Surrogate-model predictions

When P-6m2 NbN (10-11) grown on P-4m2 AlGaAs2 (112) [zincblende (110)] is calculated with surrogate r2SCAN+rVV10 (remark: this method failed a lab check: work of separation), the work of separation is 2.22 J/m².
We ran surrogate r2SCAN+rVV10 on Pm-3n V3Sb(110) on Fm-3m BaO(100) (remark: this method failed a lab check: work of separation) and found that its work of separation is 1.93 J/m².
When P6_3/mmc NbSe2 (0001) grown on P6_3mc InN (10-10) is calculated with surrogate r2SCAN+rVV10 (remark: this method failed a lab check: work of separation), the work of separation is 0.83 J/m².
When Fm-3m ZrC (100) grown on Im-3m Ta (111) is calculated with surrogate r2SCAN+rVV10, the work of separation is 3.52 J/m².
When Pm-3m VRh3(100) on P42/mnm FeGa3(001) is calculated with surrogate r2SCAN+rVV10 (remark: this method failed a lab check: work of separation), the work of separation is 3.96 J/m².
When Im-3m V (111) grown on I4/mmm PbF4 (001) is calculated with surrogate r2SCAN+rVV10 (remark: this method failed a lab check: work of separation), the work of separation is 6.9 J/m².
When P4/nmm Ta2Se (001) grown on Fm-3m Cu (100) is calculated with surrogate r2SCAN+rVV10, the work of separation is 1.09 J/m².
We ran surrogate r2SCAN+rVV10 on Pb (111) deposited on C (111) (diamond type) (remark: this method failed its lab check) and found that its work of separation is 0.6 J/m².